Machine-learning estimates, not calculations

| compound | system | theory | remark | result |
|---|---|---|---|---|
| monoclinic hafnium dioxide | pair made of a phosphorus-for-hafnium substitution and a silicon-for-hafnium substitution (P_Hf–Si_Hf) | surrogate hybrid DFT (HSE06) | shallow levels aren't counted | charge-state transition level (−/+) referenced to the VBM 4.1 eV |
| 4H-carborundum | pair made of a nitrogen-for-silicon substitution and a sulfur-for-carbon substitution (N_Si–S_C) | ML-hybrid DFT (HSE06) | shallow levels aren't counted | charge-state transition level (+/2+) referenced to the VBM 0.75 eV |
| diamond cubic elemental silicon | pair made of a substitutional boron atom and a substitutional lutetium atom (B_Si–Lu_Si) | estimated hybrid DFT (HSE06) | shallow levels aren't counted | charge-state transition level (0/+) referenced to the VBM 0.12 eV |